Estimates, from a fitted model

ML-estimated transverse sound velocity [km s⁻¹]:
Cu2In0.06Ge0.94Se3 2.03
InAgHgSe3 1.44